Wherever a method is named below, the value is a machine-learned estimate of what it would give, not a calculation or measurement. Some random noise has been added.

Method: ML-estimated r²SCAN; property: segregation energy per atom (most stable interface position minus a position inside the semiconductor); structure: one Ti atom in an interstitial position at the interface between Nb and Ge (100) (remark: an idealized interface); value: about -1.97 eV.
With the ML-estimated r²SCAN functional, the segregation energy (energy change on moving the dopant from inside the semiconductor to its most stable interface site) for the Nb_i defect at the junction of Sn and Si (110) (remark: an idealized interface) works out to about -1.5 eV.
We report the ML-estimated HSE06 binding energy (positive if they attract) (between neutral defects) for Mg on C's site next to Sn on C's site in C (Fd-3m) as 4.42 eV.
The value we adopt for the ML-estimated r²SCAN segregation energy (energy change on moving the dopant from inside the semiconductor to its most stable interface site) of a single Zn atom replacing Si in the interfacial region of Os (hcp)/Si (111) (remark: an idealized interface) is -1.68 eV.
The ML-estimated HSE06 result for the total binding energy (neutral cluster relative to all its separate neutral parts, positive if bound) of the S2V complex in germanium is 4.53 eV.
